Estimates for ideal, clean interfaces

- Al(111) [Fm-3m] with a Nb5Se4(110) [I4/m] overlayer: estimated r²SCAN+rVV10 work of separation 1.13 J/m2
- Pt(111) on a MoO3(100) substrate: estimated r²SCAN+rVV10 (remark: this method failed a lab check: a work of adhesion's change between two substrates) work of separation 0.67 J/m2
- YMg(110) [Pm-3m] with a Ta5B6(010) [Cmmm] overlayer: estimated r²SCAN+rVV10 work of separation 3.67 J/m2
- La(111) on a TaB(101) substrate: estimated r²SCAN+rVV10 (remark: this method has passed no lab check, and failed one on pairs that react) work of separation 2.99 J/m2
- Ba2ZrS4(001) [I4/mmm] with a NdGa2(0001) [P6/mmm] overlayer: estimated r²SCAN+rVV10 (remark: this method failed a lab check: work of separation) work of separation 1.34 J/m2
- ZnCl2(010) [Pna21] with a LiAlGe(110) [F-43m] overlayer: estimated r²SCAN+rVV10 work of separation 0.98 J/m2
- Pna21 ZnSiN2(010) on Pbca HfO2(010): estimated r²SCAN+rVV10 work of separation 4.05 J/m2
- R-3m KDyS2(10-14) on I-42d ZnSnSb2(110): estimated r²SCAN+rVV10 work of separation 0.5 J/m2
- C2/c ZrMo2O8(20-1) on F-43m ZnS(111)A: estimated r²SCAN+rVV10 work of separation 1.14 J/m2
- Si(110) [Fd-3m] with a BaMoO3(110) [Pm-3m] overlayer: estimated r²SCAN+rVV10 (remark: this method failed a lab check: work of separation) work of separation 2.01 J/m2
- BaSnF6(11-20) [R-3] with a Zr3Al3C5(0001) [P63/mmc] overlayer: estimated r²SCAN+rVV10 (remark: this method failed a lab check: work of separation) work of separation 3.26 J/m2
- Ga2O3(01-12) [R-3c] with a ScPO4(110) [I41/amd] overlayer: estimated r²SCAN+rVV10 work of separation 0.82 J/m2
- WB2(0001) [P63/mmc] with a ScB12(111) [Fm-3m] overlayer: estimated r²SCAN+rVV10 work of separation 8.59 J/m2
- I4/m Ti5Te4(110) on P63/mmc TlInS2(10-10): estimated r²SCAN+rVV10 (remark: this method failed a lab check: work of separation) work of separation 0.59 J/m2
- YH2(110) [Fm-3m] with a K(110) [Im-3m] overlayer: estimated r²SCAN+rVV10 work of separation 0.61 J/m2
- LaInO3(100) [Pnma] with a TiB2(10-11) [P6/mmm] overlayer: estimated r²SCAN+rVV10 (remark: this method failed a lab check: work of separation) work of separation 2.22 J/m2
- La(111) on a B-ended MoB2(0001) substrate: estimated r²SCAN+rVV10 (remark: this method has passed no lab check, and failed one on pairs that react) work of separation 3.9 J/m2
- Fm-3m Co2MnGa(111) on Fm-3m Li2S(111): estimated r²SCAN+rVV10 (remark: this method failed a lab check: work of separation) work of separation 1.58 J/m2
- CaTe(100) [Fm-3m] with a W(100) [Pm-3n] overlayer: estimated r²SCAN+rVV10 (remark: this method failed a lab check: work of separation) work of separation 1.44 J/m2
- Pb(111) on a La-ended La2SiO5(010) substrate: estimated r²SCAN+rVV10 (remark: this method failed a lab check: a work of adhesion's change between two substrates) work of separation 0.59 J/m2
- LaAlO3(01-12) [R-3c] with a PtSn(10-10) [P63/mmc] overlayer: estimated r²SCAN+rVV10 (remark: this method failed a lab check: work of separation) work of separation 1.17 J/m2
- SiO2(101) [P41212] with a MoO2(101) [P42/mnm] overlayer: estimated r²SCAN+rVV10 (remark: this method failed a lab check: work of separation) work of separation 2.86 J/m2
- Amm2 BaTiO3(010) on Fm-3m NaCl(100): estimated r²SCAN+rVV10 work of separation 0.51 J/m2
- Zr(0001) on a PtCoO2(01−12) substrate: estimated r²SCAN+rVV10 (remark: this method has passed no lab check, and failed one on pairs that react) work of separation 4.43 J/m2
- NiAl(110) on Bi2O3(010) (bismite structure): estimated r²SCAN+rVV10 (remark: this method failed a lab check: a work of adhesion's change between two substrates) work of separation 0.87 J/m2
- FePt(001) [P4/mmm] with a Mo(110) [Im-3m] overlayer: estimated r²SCAN+rVV10 work of separation 5.35 J/m2
- P-31m Ta2N(11-2-1) on Pnnm OsAs2(010): estimated r²SCAN+rVV10 (remark: this method failed a lab check: work of separation) work of separation 3.29 J/m2
- Nb2O5(111) [C2/c] with a TiGa3(101) [I4/mmm] overlayer: estimated r²SCAN+rVV10 (remark: this method failed a lab check: work of separation) work of separation 1.21 J/m2
- Cmcm YGe(001) on Im-3m Mo(100): estimated r²SCAN+rVV10 work of separation 3.29 J/m2
- Rb2S3(110) [Cmc21] with a MgAu(110) [Pm-3m] overlayer: estimated r²SCAN+rVV10 (remark: this method failed a lab check: work of separation) work of separation 0.67 J/m2
- ZnGa2O4(100) [Fd-3m] with a LaOS(201) [Cmce] overlayer: estimated r²SCAN+rVV10 work of separation 1.88 J/m2
- Fd-3m ScNi2(100) on P4/mbm Nb3B2(110): estimated r²SCAN+rVV10 work of separation 4.32 J/m2